Surrogate-model predictions

Within estimated HSE06, a selenium–silver defect pair (SeO–AgIn) in bixbyite indium sesquioxide (remark: shallow levels aren't counted) is found to have a (0/2−) transition level above the valence band of 2.21 eV.
Within estimated HSE06, a selenium–sulfur defect pair (SeSi–SC) in 4H-silicon carbide (remark: shallow levels aren't counted) is found to have a (+/0) donor level above the valence band of 2.61 eV.
An iron–beryllium defect pair (Feᵢ–Beᵢ) in cubic gallium(III) arsenide was studied in surrogate HSE06 (remark: shallow levels aren't counted), where its (2+/0) transition level above the valence band equals 0.92 eV.
Within ML-predicted HSE06, a strontium–sulfur defect pair (SrSi–SN) in beta-silicon nitride (remark: shallow levels aren't counted) is found to have a (0/−) acceptor level above the valence band of 1.73 eV.